Machine-learning estimates for known or invented materials (not calculations)

ScPd$_7$Ge$_2$ (#139) | ML-r²SCAN | plasma frequency: 4.0 eV
Ag2AsO3 (Immm) | ML-r²SCAN | plasma frequency: 3.0 eV
ScIr$_4$CuGa$_2$ (#123) | ML-r²SCAN | plasma frequency: 4.6 eV
CaPdGa6 (P4/mmm) | ML-r²SCAN | plasma frequency: 5.8 eV
MnGaNi$_4$Pd$_4$Au$_6$ (#12) | ML-r²SCAN | plasma frequency: 4.4 eV
Ba$_2$Ca$_2$Bi$_2$F (#139) | ML-r²SCAN+rVV10 | plasma frequency: 1.8 eV
V$_3$Mo$_3$Ir$_4$PtRh$_5$ (#155) | ML-r²SCAN | plasma frequency: 4.0 eV
Y3Co4Ge4 (Amm2) | ML-r²SCAN | plasma frequency: 1.8 eV
SrZn5Ga2B2Rh6 (Immm) | ML-r²SCAN | plasma frequency: 3.3 eV
DyPd2P2 (I4/mmm) | ML-r²SCAN | plasma frequency: 4.5 eV
NbCo3 (Pm-3m) | ML-r²SCAN | plasma frequency: 4.3 eV
CaMg4Al (P4/mmm) | ML-r²SCAN | plasma frequency: 5.5 eV
YIn$_2$GeSe$_4$ (#10) | ML-r²SCAN+rVV10 | plasma frequency: 2.5 eV
Mg$_2$Ga$_{10}$Co$_2$Pt$_3$ (#129) | ML-r²SCAN | plasma frequency: 4.5 eV
K6Y6Ag3Sb2Au7 (P-6m2) | ML-r²SCAN+rVV10 | plasma frequency: 2.2 eV
Ti3RhC2 (P63/mmc) | ML-r²SCAN | plasma frequency: 3.8 eV